Q: What does ML-DFT-PBEsol give for the hexagonal AgB2(0001) surface (space group P6/mmm, #191)?
A: The work function is 4.24 eV.

Q: What does ML-DFT-HSE06 give for the monoclinic HfMgAg2O4(10-2) surface (space group P2/m, #10) (from the bulk band edges)?
A: The ionization energy is 5.91 eV.

Q: What does an ML model of a learned potential give for amorphous As92Al8 oxide?
A: The density is 3.45 g/cm³.

Q: What does ML-r²SCAN+rVV10 give for rhombohedral Mg3SbP (space group R3m, #160)?
A: The estimated band gap is 1.15 eV.

Q: What does ML-DFT-r2SCAN give for a HfSi/CdSe(10-10) Schottky junction?
A: The interface energy is 0.36 J/m².

Task: estimate the ML-DFT-r2SCAN result for orthorhombic Au2RhCa2BrO9 (space group Pmn2_1, #31).
Answer: estimated band gap 1.03 eV

Q: What does ML-DFT-r2SCAN give for orthorhombic HgAsO3 (space group Pmc2_1, #26) (temperature: 300)?
A: The mean lattice thermal conductivity with one isotope of each element at 300 K by the Boltzmann equation in r2SCAN is 1.05 W/(m K).

Task: estimate the ML-r²SCAN+rVV10 result for hexagonal SrNaSb (space group P6_3/mmc, #194) (remark: without LO-TO splitting).
Answer: highest zone-center phonon frequency 192 cm-1

Q: What does ML-r²SCAN+U give for YPu16O44 (space group P1)?
A: The mean electron effective mass is 9.3 m_e.

Task: estimate the ML-DFT-r2SCAN result for the monoclinic PtMo2Ga2Ti3Mg6(011) surface (space group P2/m, #10).
Answer: work function 3.68 eV

Task: estimate the ML-r²SCAN+rVV10 result for Hg5LaS6 (space group Pmn21).
Answer: bulk modulus 53 GPa

Q: What does ML-r²SCAN+rVV10 give for two-layer TeO(OH)2 (remark: this method failed a lab check)?
A: The work of separation is 0.451 J/m².

Task: estimate the ML-DFT-r2SCAN result for ScPt on top of ZrO2 (remark: a learned potential made the glass).
Answer: unrelaxed work of separation 3.34 J/m²

Q: What does ML-r²SCAN+rVV10 give for a-(Al2O3)0.6(Sc2O3)0.4 (remark: a learned potential made the glass)?
A: The density is 3.42 g/cm³.

Q: What does ML-DFT-r2SCAN give for a-Al0.82Y0.18O1.11N0.26 (remark: a learned potential made the glass)?
A: The static dielectric constant is 10.8.

Task: estimate the ML-r²SCAN+rVV10 result for amorphous 77ZnO·16HfO2·3.7In2O3·3.2Ga2O3 (remark: a learned potential made the glass).
Answer: formation energy -2.02 eV/atom

Task: estimate the ML-DFT-r2SCAN result for triclinic Zn3TeO6 (space group P-1, #2).
Answer: hole mass 3.23 m_e

Task: estimate the ML-DFT-r2SCAN result for Rb2Ir3O6 (space group P21).
Answer: estimated band gap 0.05 eV

Task: estimate the ML-r²SCAN+rVV10 result for O-terminated PdCoO2(0001) covered by Cd(0001) (remark: this method failed a lab check).
Answer: work of separation 2.20 J/m²

Task: estimate the ML-r²SCAN+rVV10 result for PdSi(111) covered by Au(111) (remark: this method failed a lab check).
Answer: work of separation 2.35 J/m²

Task: estimate the ML-DFT-HSE06 result for cubic TaGaCa2O6 (space group Fm-3m, #225).
Answer: electronic permittivity 3.95

Task: estimate the ML-DFT-r2SCAN result for tetragonal Al2Zn2Mg (space group I4/mmm, #139).
Answer: phonon-limited resistivity at 300 K 8.3 μΩ cm

Q: What does ML-r²SCAN+rVV10 give for the tetragonal SnGa2Sb(100) surface (space group I-42d, #122)?
A: The surface energy is 0.68 J/m2.

Task: estimate the ML-HSE06 + spin-orbit coupling result for Zn0.375Mg0.625S0.9375Te0.0625/Cd0.25Mg0.75S on Zn0.5625Cd0.4375S(001) (remark: this method failed a lab check).
Answer: electron barrier from the first layer into the second -0.27 eV